Neither calculated nor measured, every value below is a machine-learned model's estimate of what the named method would find. Some random noise has been added.

ML-r2SCAN | substitutional B on the Si site where Hf2Si meets SiGe(001) (remark: an idealized interface) | energy of segregation (dopant at the optimal interface site minus dopant in the semiconductor) | about -0.9 eV
Estimated dopant segregation energy (best interface site relative to the semiconductor interior, negative if the interface is preferred) for the Fe3Si/Si(111) heterointerface hosting Cl at an interstitial site (remark: an idealized interface) (ML-r2SCAN): -4.6 eV.
ML-r2SCAN | an interstitial Sc atom at the interface of SiGe(001) with an overlayer of YGe (remark: an idealized interface) | bulk-to-interface segregation energy | -2.0 eV
For an interstitial Cu atom at the interface that Si(001) forms with TaGe2 (remark: an idealized interface), we find the ML-r2SCAN dopant segregation energy to be -1.66 eV.
We consider substitutional Zn on the Si site at the interface between Pd2As (relaxed from COD 9012381) and Si(001) (remark: an idealized interface), for which the ML-r2SCAN bulk-to-interface transfer energy (dopant energy at the best interface site minus that in the semiconductor) is -1.88 eV.
The predicted bulk-to-interface segregation energy for the Cr interstitial at the plane of contact between Ni3B and Si(110) (remark: an idealized interface), using ML-r2SCAN, is -2.3 eV.
The ML-r2SCAN result for the segregation energy (final minus initial energy as the dopant leaves the semiconductor interior for the best interface site) of one N atom in place of a host Si atom at the boundary between Si(111) and a film of HfGe (remark: an idealized interface) is -3.8 eV.
Note that the ML-r2SCAN segregation energy per atom (most stable interface position minus a position inside the semiconductor) for an extra vanadium atom between lattice sites at the interface that Si(001) forms with CuAl (remark: an idealized interface) is -1.8 eV.
In the ML-r2SCAN description of Ti at an interstitial site at the interface between Ni2Ge and Si(110) (remark: an idealized interface), the segregation energy (best interface site versus semiconductor bulk, negative values favour pile-up) is -2.3 eV.
For Hf (hcp) on Si(110) with one Mo atom in an interstitial position at the interface (remark: an idealized interface), we find the ML-r2SCAN energy of segregation (dopant at the optimal interface site minus dopant in the semiconductor) to be about -2.2 eV.
Based on ML-r2SCAN, the interfacial segregation energy (energy at the preferred interface site, taking the semiconductor interior as zero) for the Li interstitial at the Si(001) face beneath a layer of Ga (remark: an idealized interface) is estimated at -0.8 eV.
ML-r2SCAN | one Zn atom in an interstitial position where TaIr3 meets Si(110) (remark: an idealized interface) | segregation energy (final minus initial energy as the dopant leaves the semiconductor interior for the best interface site) | -2.4 eV
For reference, the ML-r2SCAN minimum segregation energy (interface minus semiconductor interior, at the most favourable site) for interstitial Ti at the SiGe(001) face beneath a layer of Eu (bcc) (remark: an idealized interface) is -1.6 eV.
ML-r2SCAN predicts the segregation energy (best interface site versus semiconductor bulk, negative values favour pile-up) for a substitutional Al atom at the junction of Hf (hcp) and Si(001) (remark: an idealized interface) to be -0.91 eV.
Density functional theory with ML-r2SCAN puts the segregation energy (final minus initial energy as the dopant leaves the semiconductor interior for the best interface site) for Zn at an interstitial site located at the Si(110)/PdGa5 (relaxed from COD 1522867) boundary (remark: an idealized interface) at about -2.3 eV.
In the ML-r2SCAN description of the Cr interstitial at the buried interface of ZrGe-covered Ge(001) (remark: an idealized interface), the interface segregation energy (referenced to the dopant inside the semiconductor, negative if the best interface site attracts it) is -3.34 eV.
